Estimates, from a fitted model

Table. ML-estimated Poissons ratio.
Si6P = 0.21
Fe0.97Au0.03 = 0.30
ZnCr2Ni3 = 0.31
tetragonal CaFe2As1.71P0.29 (I4/mmm, no. 139) = 0.31
Hf2Si5 = 0.20
Ta6AlSiC4 = 0.25
Mg3In2Si3O12 = 0.29
GeMoNd = 0.28
GeTe6 = 0.28
monoclinic Mg9Pt2 (P21/c, no. 14) = 0.28
cubic FeMnNi (Fm-3m, no. 225) = 0.31
hexagonal MgO9P3Rb (P-6c2, no. 188) = 0.24
InHf4ON4 = 0.29
Bi0.28Sb1.72Te3 = 0.27
tetragonal Sb2W (I4/mmm, no. 139) = 0.27
Sm1.7Nd0.3Zr2O7 = 0.28
Rb2AlF5 (dirubidium pentafluoroaluminate) = 0.25
HfTiNO = 0.27
LaSi3AsO10 = 0.31
CPt = 0.33
Ba2SmAl3O8 = 0.29
Cs3CoF6 = 0.33
Ca6P = 0.28
Pt0.4Co0.6 = 0.32
Sr6Re2P6O = 0.25
VY = 0.32
Ba6Gd2Mn4O17 = 0.28
SrMgC2O6 = 0.30
Hf0.91Ce0.09O2 = 0.30
In0.8Co6.22Ni0.1W0.88 = 0.31
BaH4SO6 = 0.34
SiC1.017B0.0152Ta0.0038 = 0.17